Compound, Theory, Remark, Work of interfacial separation [J/m^2]
"P-4m2 InGaP2(001) [zincblende (100)] with a C2/m SrBi2O4(100) overlayer, coincidence cell 2", ML-r2SCAN+rVV10, this method failed a lab check, 0.5
C2/m tantalum diantimonide (10-1) with a P6_3/mmc strontium(10-11) overlayer, ML-r2SCAN+rVV10, this method failed a lab check, 1.8
Fm-3m lanthanum(111) with a P6_3/mmc cobalt(0001) overlayer, ML-r2SCAN+rVV10, this method failed a lab check, 3.1
"P6_3mc gallium nitride (11-20) with an I4/mmm strontium peroxide (001) overlayer, coincidence cell 2", ML-r2SCAN+rVV10, this method failed a lab check, 0.8
P-4m2 Si3Ge(210) [diamond structure (310)] on R3m MoS2(0001), ML-r2SCAN+rVV10, this method failed a lab check, 0.4
P4/mmm titanium aluminide (110) with a R3m molybdenum disulfide (0001) overlayer, ML-r2SCAN+rVV10, this method failed a lab check, 1.2
P6_3/mmc molybdenum disulfide (0001) with a Fd-3m YRh2(110) overlayer, ML-r2SCAN+rVV10, this method failed a lab check, 1.5
P42/mnm GeO2(110) on P63mc ZnO(0001)A, ML-r2SCAN+rVV10, this method failed a lab check, 1.7
Pm-3m thallium bromide (110) with a P-4m2 InGaSb2(100) [zincblende (110)] overlayer, ML-r2SCAN+rVV10, this method failed a lab check, 0.4
Pnma germanium monosulfide (100) with a P6_3mc gallium nitride (10-10) overlayer, ML-r2SCAN+rVV10, this method failed a lab check, 0.9
P6_3/mmc YCuO2(11-20) with a P6_3/mmc indium monoselenide (0001) overlayer, ML-r2SCAN+rVV10, this method failed a lab check, 0.4
"Pnnm iron diarsenide (101) with an I4/mmm Gd2BiO2(001) overlayer, coincidence cell 2", ML-r2SCAN+rVV10, this method failed a lab check, 2.9
Cmcm zirconium disilicide (010) with a P2_13 cobalt monosilicide (100) overlayer, ML-r2SCAN+rVV10, this method failed a lab check, 3.6
"P6_222 tantalum digermanide (0001) with an Im-3m sodium(110) overlayer, coincidence cell 3", ML-r2SCAN+rVV10, this method failed a lab check, 1.2
"Fm-3m Co2FeAl(110) on Pmmn RuB2(110), fit 3", ML-r2SCAN+rVV10, this method failed a lab check, 4.3
I4/mmm CsAuCl3(112) with a Fddd titanium digermanide (111) overlayer, ML-r2SCAN+rVV10, this method failed a lab check, 0.8
R-3m AgScO2(01-12) with a Pnma yttrium orthoaluminate (001) overlayer, ML-r2SCAN+rVV10, this method failed a lab check, 1.5
Fd-3m MgCu2(111) on R-3 NiTiO3(0001), ML-r2SCAN+rVV10, this method failed a lab check, 2.4
Pnma lanthanum yttrium oxide (100) with a P2/c indium niobate (010) overlayer, ML-r2SCAN+rVV10, this method failed a lab check, 1.7
Pmn2_1 AgCu2PS4(010) with a Pnma lanthanum lutetium oxide (111) overlayer, ML-r2SCAN+rVV10, this method failed a lab check, 1.0
P-4m2 AlGaAs2(100) [zincblende (110)] with a F-43m gallium phosphide (110) overlayer, ML-r2SCAN+rVV10, this method failed a lab check, 2.0
Im-3m tungsten(110) with a C2/m tantalum diarsenide (10-1) overlayer, ML-r2SCAN+rVV10, this method failed a lab check, 3.2
P2_1/c lanthanum tantalate (100) with a R3c bismuth ferrite (11-20) overlayer, ML-r2SCAN+rVV10, this method failed a lab check, 1.5
I4/mmm Hf3Te2(001) with an I4/mmm molybdenum disilicide (001) overlayer, ML-r2SCAN+rVV10, this method failed a lab check, 0.6
I-42d copper indium diselenide (110) with a Pnnm ruthenium diarsenide (010) overlayer, ML-r2SCAN+rVV10, this method failed a lab check, 0.9
Pmn2_1 Cu2HgSiSe4(010) with a R-3m Ba3P2O8(0001) overlayer, ML-r2SCAN+rVV10, this method failed a lab check, 0.3
R-3m Bi2GeTe4(0001) with a Fm-3m gold(111) overlayer, ML-r2SCAN+rVV10, this method failed a lab check, 0.7
Pa-3 zinc diselenide (100) with a F-43m LiAlGe(110) overlayer, ML-r2SCAN+rVV10, this method failed a lab check, 1.3
F-43m aluminum phosphide (110) with a Pnma strontium yttrium oxide (001) overlayer, ML-r2SCAN+rVV10, this method failed a lab check, 1.3
Fm-3m hafnium oxide (111) with a R3m nickel(II) sulfide (10-11) overlayer, ML-r2SCAN+rVV10, this method failed a lab check, 0.7
Im-3m tantalum(110) with a P-3m1 magnesium chloride (0001) overlayer, ML-r2SCAN+rVV10, this method failed a lab check, 0.3
"P4_2/mnm ruthenium dioxide (100) with a Pm-3m TbMg(100) overlayer, coincidence cell 4", ML-r2SCAN+rVV10, this method failed a lab check, 6.3